According to ML-r²SCAN+rVV10, GdNaSe<sub>2</sub> (P4<sub>1</sub>2<sub>1</sub>2) has an E<sub>form</sub> of -1.92 eV per atom. According to ML-r²SCAN with HSE06's shift, amorphous Hf66Si21Sc13 oxide (remark: a learned potential made the glass; this method failed a lab check) has an estimated Tauc gap of 5.67 eV. At the ML-DD-RSH-CAM level, a nitrogen-for-selenium substitution in CuLa<sub>3</sub>SiSe<sub>7</sub> (P6<sub>3</sub>) (remark: further charges may be stable) shows an E(+/0) - E<sub>VBM</sub> of 0.42 eV. According to ML-r2SCAN, HfSiO<sub>4</sub> with a largely disordered RuZn overlayer (remark: a learned potential made the glass) has an unrelaxed interfacial separation energy per unit area of 1.07 J/m^2. At the ML-r²SCAN with HSE06 band edges level, Nd on Be's site in MgBe7O8 (Cm) (remark: further charges may be stable; 4f levels left out) shows an E(+/0) - E<sub>VBM</sub> of 6.14 eV. At the ML-r²SCAN with HSE06 band edges level, HfGe2 on Cd2SeTe(110) (remark: this method failed a lab check) shows an electron barrier height of -0.20 eV. At the ML-r²SCAN+rVV10 level, FePt(101) on top of RbDyO<sub>2</sub>(10-11), fit 3 (remark: this method failed a lab check) shows an ideal work of separation of 0.88 J/m^2. According to ML-r2SCAN, OsScLi<sub>4</sub>O<sub>6</sub> (C2) has a hole effective mass m<sub>p</sub>* of 6.9 m₀.